Estimates, from a fitted model

Each compound, then its ML-estimated atomic volume [Å³]
Li2OF5, 10.55
Mg2La2Ru2S9, 20.7
Cs2MnC5S6O, 24.4
Gd5Zn2P3H19N2O13, 10.35
FeNiP, 11.28
C11I2Br4F4, 19.02
GdAs4HO12, 12.87
AlSr4Co3O12, 11.74
FeZn(MoO4)2, 13.67
YbRh3C (Pm-3m), 13.53
NaSr4P3O12, 13.31
AlInTeO6, 10.83
V4H2ClN3OF6, 12.52
MnCr2SiSe2S4, 19.71
CaSi(BO3)2, 9.67
HoH2SNO7, 11.38
K2Pr4Cl9S2, 27.2
Nb2GeO7, 12.89
LiCl3O4, 17.18
Rb2InNaBr6, 33.4
PdPb5S2O11, 16.01
Y2Ni (Pnma), 24.2
Y0.12Bi1.88Pt2O7, 12.80
Tm2CdTe4, 33.2
YbH2C2O6, 10.84
Gd5Cl8, 26.8
NdScS2O, 18.63
Sr2TbRu0.95P0.05O6, 13.72
LaAu3Al7, 18.35
Zn0.08Cd0.92Te, 32.9
NaMgNbH2O5, 10.05
Tm3N, 21.9